A fitted model's guesses for real and hypothetical materials (not first-principles results):

We ran ML-r²SCAN on Mg2Pd5Au (#55) and found that its interband contribution to ε2 at 1.5 eV is 19.

When Pb6RuAl5 (C2/m) is calculated with ML-r²SCAN, the interband contribution to ε2 at 1.5 eV is 33.

We ran ML-r²SCAN on Sc3Ga3AtIr2Au (P-62m) and found that its interband contribution to ε2 at 1.5 eV is 21.

When Gd2NbIr4Ge3 (#1) is calculated with ML-r²SCAN, the interband contribution to ε2 at 1.5 eV is 19.

We ran ML-r²SCAN on Ta4ZnGa (#124) and found that its interband contribution to ε2 at 1.5 eV is 25.

We ran ML-r2SCAN+rVV10 on Sr2Ag6Sn3Hg3Sb10 (I-42d) and found that its interband contribution to ε2 at 1.5 eV is 20.

When YAg3Si4O12 (#204) is calculated with ML-r²SCAN, the interband contribution to ε2 at 1.5 eV is 0.7.

We ran ML-r²SCAN on Ti2Cr3Ru (R-3m) and found that its interband contribution to ε2 at 1.5 eV is 46.

When Hf3Al2Pd2Si4 (#71) is calculated with ML-r²SCAN, the interband contribution to ε2 at 1.5 eV is 24.

We ran ML-r²SCAN on SrMgGa3 (Cmcm) and found that its interband contribution to ε2 at 1.5 eV is 18.

When Ni9Ge (#83) is calculated with ML-r²SCAN, the interband contribution to ε2 at 1.5 eV is 30.

When Ca2LaPd4Pt2 (#123) is calculated with ML-r²SCAN, the interband contribution to ε2 at 1.5 eV is 23.